P42/nmc HgI2(001) on I-42d CuInS2(103) by ML-r²SCAN+rVV10 with HSE06 band edges → VBO (HgI2 relative to CuInS2) -0.81 eV
tetragonal Ba4Sb2O(001) covered by tetragonal Ba2SnO4(001) by ML-r²SCAN+rVV10 with HSE06 band edges → VBO (Ba2SnO4 relative to Ba4Sb2O) -3.01 eV
cubic Si(110) covered by hexagonal GdInO3(11-20), coincidence cell 4 by ML-r²SCAN+rVV10 with HSE06 band edges (remark: 4f levels left out) → VBO (GdInO3 relative to Si) -2.70 eV
CaGeO3(10-14) (R-3c) covered by matlockite-type CaHBr(001), coincidence cell 2 by ML-r²SCAN+rVV10 with HSE06 band edges → VBO (CaHBr relative to CaGeO3) 0.85 eV
cubic BaSnO3(110) covered by tetragonal ThOTe(001) by ML-r²SCAN+rVV10 with HSE06 band edges → VBO (ThOTe relative to BaSnO3) 2.48 eV
cubic SnTe(100) covered by trigonal La2O3(0001) by ML-r²SCAN+rVV10 with HSE06 band edges → VBO (La2O3 relative to SnTe) -3.09 eV
trigonal La2O3(0001) covered by tetragonal SnF4(001) by ML-r²SCAN+rVV10 with HSE06 band edges → VBO (SnF4 relative to La2O3) -4.87 eV
tetragonal BaMoO4(001) covered by B1 MgO(100), coincidence cell 2 by ML-r²SCAN+rVV10 with HSE06 band edges → VBO (MgO relative to BaMoO4) 1.86 eV
cubic HfO2(111) covered by cubic CeO2(111) by ML-r²SCAN+rVV10 with HSE06 band edges → VBO (CeO2 relative to HfO2) -0.32 eV
trigonal Tm2O2S(0001) covered by ε-GaSe(0001) by ML-r²SCAN+rVV10 with HSE06 band edges (remark: 4f levels left out) → VBO (GaSe relative to Tm2O2S) 0.28 eV
R-3m Bi2GeTe4(0001) on F-43m GaAs(111)A, fit 2 by ML-r²SCAN+rVV10 with HSE06 band edges → VBO (Bi2GeTe4 relative to GaAs) -0.70 eV
Pa-3 PtAs2(100) on Fd-3m Ge(100), fit 4 by ML-r²SCAN+rVV10 with HSE06 band edges → VBO (PtAs2 relative to Ge) -0.50 eV
chalcopyrite MgGeP2(001) covered by tetragonal InGaP2(112) [zincblende (110)] by ML-r²SCAN+rVV10 with HSE06 band edges → VBO (InGaP2 relative to MgGeP2) 0.18 eV
rhombohedral RbSmS2(0001) covered by tetragonal ZnGeAs2(110) by ML-r²SCAN+rVV10 with HSE06 band edges (remark: 4f levels left out) → VBO (ZnGeAs2 relative to RbSmS2) -0.43 eV
rhombohedral Bi2GeTe4(0001) covered by orthorhombic Ba3P4(110) by ML-r²SCAN+rVV10 with HSE06 band edges → VBO (Ba3P4 relative to Bi2GeTe4) 0.34 eV
I-42d AgInS2(101) on I4/mcm CsN3(110) by ML-r²SCAN+rVV10 with HSE06 band edges → VBO (AgInS2 relative to CsN3) 0.02 eV